SrTa27V2BC27 [No. 65] was studied in ML-r2SCAN, where its r2SCAN plasma frequency equals 3.6 eV.

Within ML-r2SCAN, BaEu2PoTe5 [No. 117] is found to have a Drude plasma frequency of 2.8 eV.

Within ML-r2SCAN, La2MgPdGa [No. 123] is found to have a Drude plasma frequency of 3.6 eV.

Within ML-r2SCAN, Na4Tl [No. 87] is found to have a r2SCAN plasma frequency of 4.1 eV.